Machine-learning estimates, not calculations

| crystal | symmetry | system | method | remark | result |
|---|---|---|---|---|---|
| quartz (SiO₂) | P3₂21 | (Fe_Si + N_O) complex | ML-estimated HSE06 | - | pair binding energy for (Fe_Si–N_O)⁺² formed from Fe_Si⁺¹ + N_O⁺¹ (positive = bound) 1.12 eV |
| hexagonal AlN (aluminum nitride) | P6₃mc | As hopping between interstitial positions, wurtzite, q=0 | surrogate r2SCAN | - | migration barrier 1.26 eV |
| Ta | Im-3m | O migration by the vacancy mechanism, bcc, on Ta's site, paired with a vacancy of Ta | ML-r2SCAN | - | migration barrier 1.04 eV |
| zinc-blende GaAs | F-43m | F on As's site next to Mg on Ga's site | ML-estimated HSE06 | shallow levels aren't counted | donor ionization energy (+1/0) 0.4 eV |
| diamond cubic Si | Fd-3m | Ge on Si's site next to Pd on Si's site | surrogate HSE06 | shallow levels aren't counted | E(+1/0) - E_VBM 0.32 eV |
| cubic Y₂O₃ | - | (P_Y + Si_Y) complex | estimated HSE06 | shallow levels aren't counted | E(+3/+1) - E_VBM 3.5 eV |
| monoclinic HfZrO₄ (hafnium zirconium oxide) | Pc | (Hf_Zr + In_Zr) complex, an ordered alloy | surrogate HSE06 | - | pair binding energy for (Hf_Zr–In_Zr)⁰ formed from Hf_Zr⁰ + In_Zr⁰ (positive = bound) 0.03 eV |
| ferroelectric orthorhombic HfO₂ | - | (C_O + Naᵢ) complex | ML-HSE06 | - | pair binding energy for (C_O–Naᵢ)⁺¹ formed from C_O⁰ + Naᵢ⁺¹ (positive = bound) 0.39 eV |
| wurtzite GaN | - | (Hf_Ga + Fᵢ) complex | ML-predicted HSE06 | - | pair binding energy for (Hf_Ga–Fᵢ)⁺² formed from Hf_Ga⁺¹ + Fᵢ⁺¹ (positive = bound) 0.01 eV |
| MgO | Fm-3m | Ge on Mg's site next to interstitial Co | ML-predicted HSE06 | - | pair binding energy for EF at midgap (positive = bound) -0.63 eV |
| alpha-quartz GeO2 | P3121 | Sc on Ge's site next to Y on Ge's site | ML-predicted HSE06 | shallow levels aren't counted | E(+1/0) - E_VBM 1.62 eV |
| hafnon (HfSiO₄) | - | (Ti_Si + Mnᵢ) complex | ML-estimated HSE06 | - | pair binding energy for (Ti_Si–Mnᵢ)⁺³ formed from Ti_Si⁰ + Mnᵢ⁺³ (positive = bound) 0.45 eV |
| cubic Sc₂O₃ | Ia3̄ | (B_Sc + Ba_Sc) complex | surrogate HSE06 | - | pair binding energy for neutral defects (positive = bound) 1.44 eV |
| 2H-WSe₂ | P6₃/mmc | (Ag_W + Te_Se) complex | surrogate HSE06 | shallow levels aren't counted | E_CBM - E(0/−1) 0.94 eV |
| α-BeO | - | (C_Be + Fe_Be) complex | estimated HSE06 | shallow levels aren't counted | E(+3/+2) - E_VBM 1.92 eV |
| orthorhombic Si₂N₂O | Cmc2₁ | N-on-O antisite defect complexed with vanadium at an interstitial site | surrogate HSE06 | shallow levels aren't counted | E(+1/0) - E_VBM 3.44 eV |
| 2H-WS₂ | P6₃/mmc | (La_W + Liᵢ) complex | ML-HSE06 | - | pair binding energy for EF at the CBM (positive = bound) 1.02 eV |
| h-BN | P6₃/mmc | (C_N + P_N) complex | surrogate HSE06 | - | pair binding energy for (C_N–P_N)⁺¹ formed from C_N⁰ + P_N⁺¹ (positive = bound) 1.15 eV |
| cubic ZnTe (zinc telluride) | F4̄3m | Mn hopping between interstitial positions, zinc-blende, q=+2 | ML-r2SCAN | - | migration barrier 0.61 eV |
| cubic GaSb (gallium antimonide) | F4̄3m | migration of the W_Ga–V_Ga pair, zinc-blende, q=0 | ML-predicted r2SCAN | - | migration barrier 1.93 eV |
| diamond-cubic Ge | Fd-3m | interstitial H next to interstitial Mn | estimated HSE06 | shallow levels aren't counted | E(+1/0) - E_VBM 0.28 eV |
| cubic Pt | Fm3̄m | migration of the Ag_Pt–V_Pt pair, fcc | ML-r2SCAN | - | migration barrier 1.46 eV |
| 4H-SiC | - | (B_C + Naᵢ) complex | ML-predicted HSE06 | - | pair binding energy for EF at midgap (positive = bound) 0.85 eV |
| α-Al₂O₃ | - | (C_O + In_Al) complex | ML-estimated HSE06 | shallow levels aren't counted | E(+4/+3) - E_VBM 1.57 eV |